Approximate values from a learned model for possibly hypothetical materials (not calculations)

With ML-r2SCAN with HSE06 band edges, we obtain for MgAg on AlP(001) (remark: this method failed a lab check) an electron barrier of 0.6 eV.
Calculations on a-SiO2–GeO2–Y2O3 (55.7 mol% SiO2, 41.2 mol% GeO2, 3.1 mol% Y2O3) with ML-r2SCAN+rVV10 (remark: a learned potential made the glass) yield a density of 3.0 g/cm³.
Calculations on Ba3Tl4Au2F24 (P222_1) with ML-r²SCAN yield a bulk modulus of 46 GPa.
Calculations on a dilute Mo dopant in bcc calcium metal with ML-r²SCAN yield a heat of solution from its element of 1.8 eV.